# Properties predicted by machine learning for possibly hypothetical materials (not first-principles results)

According to ML-r²SCAN with HSE06's shift, amorphous hafnium silicon oxynitride (Si/(Hf+Si) = 0.06, N/(N+O) = 0.35) (remark: a learned potential made the glass; this method failed a lab check) has a predicted Tauc gap of 3.60 eV.